Estimates, from a fitted model

Columns: ML-estimated indentation hardness [HV]; ML-estimated fusion temperature [kelvin]
Co1.46Cr0.54FeGe (space group Fm-3m) = 643, 1500
CRh3Sr = 435, 1600
As0.9P0.1 = 227, 790
Ca0.931Mg2.061Al0.0076Sb0.0004 = 207, 960
Hf0.4Zr0.6C0.87 = 2045, 3500
BrFSn = 88, 520
Co3B4 = 1622, 1700
Pt0.6Hf0.4C = 1157, 1900
GdGaRh3 = 562, 1800
V3PC (space group Cmcm) = 1203, 2200
RhN6 = 411, 500
Mg3Sc = 117, 1100
Ti0.22Nb0.78C = 2887, 3600
Cd2Si = 311, 850
Li2Pd3Se = 223, 1200
CdH6C4N6O3 = 159, 470
MnGaPd2 = 262, 1400
CeZrS = 452, 2100
Ti0.69Ba0.31 = 184, 1200
Tm4Ir4B3 = 889, 2000
PdRh4 = 105, 2000
CaGa4GeSe9 = 397, 1100
Sc4C7 = 1172, 2200
Ta0.35V0.65C = 3301, 3200
Ba2Sr4ZrAsF13 = 361, 1500
ErP6 = 632, 1300
BaEu4Te9O25 = 433, 1200
Lu0.25Pr0.75H1.88 = 371, 1500
GaOZr2 = 480, 1900
Mn2Cl2O (space group Cmc21) = 192, 1100
B2Ti3 (space group P4/mbm) = 1984, 2300
Pd2O3 = 856, 1300